Estimated by a model fitted to DFT

Fm-3m PbTe(111) on P63/m Ca5P3O12F(0001); estimated r2SCAN+rVV10; work of separation W_sep 0.5 J/m^2
Nb(110) bonded to Na2O(110); estimated r2SCAN+rVV10 (remark: this method failed a lab check: a work of adhesion's change between two substrates); work of separation W_sep 1.7 J/m^2
Ni(001) on GaPO4(01−12) (berlinite structure); estimated r2SCAN+rVV10 (remark: this method failed a lab check: a work of adhesion's change between two substrates); work of separation W_sep 1.7 J/m^2
Mg(10-10) (P6_3/mmc) deposited on CuInS2(101) (I-42d); estimated r2SCAN+rVV10 (remark: this method failed a lab check: work of separation); work of separation W_sep 1.37 J/m^2
ThRh3(111) (Pm-3m) deposited on BaTiO3(11-20) (R3m); estimated r2SCAN+rVV10 (remark: this method failed a lab check: work of separation); work of separation W_sep 1.46 J/m^2
SrHg(100) (Pm-3m) deposited on Li2S(110) (Fm-3m); estimated r2SCAN+rVV10 (remark: this method failed a lab check: work of separation); work of separation W_sep 0.83 J/m^2
Ni3Sn4(100) (C2/m) deposited on TaRu(101) (P4/mmm); estimated r2SCAN+rVV10; work of separation W_sep 3.34 J/m^2
P-3m1 PtS2(0001) on P63mc AlN(0001)A; estimated r2SCAN+rVV10; work of separation W_sep 1.49 J/m^2
TiSe(10-10) (P6_3/mmc) deposited on AuSn4(010) (Ccce); estimated r2SCAN+rVV10; work of separation W_sep 0.85 J/m^2
RbLaO2(0001) (R-3m) deposited on Nb2O5(001) (C2/c); estimated r2SCAN+rVV10; work of separation W_sep 0.34 J/m^2
Th(100) (Fm-3m) deposited on Ti6O(0001) (P-31c); estimated r2SCAN+rVV10; work of separation W_sep 3.03 J/m^2
W(100) (Pm-3n) deposited on CaSnO3(010) (Pnma); estimated r2SCAN+rVV10 (remark: this method failed a lab check: work of separation); work of separation W_sep 3.17 J/m^2
Ga(010) bonded to polar orthorhombic hafnia-structured HfO2(100); estimated r2SCAN+rVV10 (remark: this method failed a lab check: a work of adhesion's change between two substrates); work of separation W_sep 0.92 J/m^2
BaS3(101) (P-42_1m) deposited on Th2N2Te(101) (I4/mmm); estimated r2SCAN+rVV10; work of separation W_sep 0.78 J/m^2
InSe(0001) (R3m) deposited on SiO2(001) (I-42d); estimated r2SCAN+rVV10; work of separation W_sep 0.58 J/m^2
BP(110) (F-43m) deposited on MgF2(110) (P4_2/mnm); estimated r2SCAN+rVV10; work of separation W_sep 0.41 J/m^2
CrSb(10-10) (P6_3/mmc) deposited on MnGa(001) (P4/mmm); estimated r2SCAN+rVV10; work of separation W_sep 2.67 J/m^2
Ta4AlC3(0001) (P6_3/mmc) deposited on GaAs(111)B (F-43m); estimated r2SCAN+rVV10 (remark: this method failed a lab check: work of separation); work of separation W_sep 3.37 J/m^2
P-31m Ta2N(0001) on Fm-3m LaMg3(111); estimated r2SCAN+rVV10; work of separation W_sep 3.18 J/m^2
LaZn5(10-10) (P6/mmm) deposited on PtSb(10-10) (P6_3/mmc); estimated r2SCAN+rVV10; work of separation W_sep 2.54 J/m^2
I4/mmm Hf3Te2(001) on P-6m2 NbN(10-11); estimated r2SCAN+rVV10; work of separation W_sep 1.62 J/m^2
F-43m Li2AgSb(110) on P42/mnm NiF2(110); estimated r2SCAN+rVV10; work of separation W_sep 1.21 J/m^2
In(101) bonded to N-terminated MoN(11−20); estimated r2SCAN+rVV10 (remark: this method has passed no lab check, and failed one on pairs that react); work of separation W_sep 0.9 J/m^2
IrO2(110) (P4_2/mnm) deposited on PdSb2(110) (Pa-3); estimated r2SCAN+rVV10; work of separation W_sep 2.14 J/m^2
HfSiO4(101) (I4_1/amd) deposited on InGaO3(10-12) (P6_3/mmc); estimated r2SCAN+rVV10; work of separation W_sep 1.49 J/m^2
CoGe(001) (C2/m) deposited on Cu3Au(100) (Pm-3m); estimated r2SCAN+rVV10; work of separation W_sep 3.47 J/m^2
Pnma PtSi(011) on Pnnm CrB4(100); estimated r2SCAN+rVV10; work of separation W_sep 3.98 J/m^2
Pt(001) bonded to PtSi(011); estimated r2SCAN+rVV10 (remark: this method has passed no lab check, and failed one on pairs that react); work of separation W_sep 4.04 J/m^2
Pm-3m ScPt3(110) on Pmmn Cu3Ge(001); estimated r2SCAN+rVV10; work of separation W_sep 3.46 J/m^2
ThIr5(0001) (P6/mmm) deposited on MnPd(110) (P4/mmm); estimated r2SCAN+rVV10; work of separation W_sep 4.35 J/m^2
InN(11-20) (P6_3mc) deposited on PbS(100) (Fm-3m); estimated r2SCAN+rVV10; work of separation W_sep 1.74 J/m^2
ScNbO4(110) (P2/c) deposited on InTaO4(110) (P2/c); estimated r2SCAN+rVV10; work of separation W_sep 2.92 J/m^2